Calculated results with some random noise added

When the Cl_O-In_Zn complex in wurtzite ZnO is calculated with approximate HSE06, the binding energy (positive if they attract) (between neutral defects) is -0.85 eV. When the Bi-on-Si substitution paired with the P_Si substitutional defect at nearest-neighbour distance in silicon is calculated with approximate HSE06, the thermodynamic charge transition level (+2/+1) from the valence band is 0.45 eV.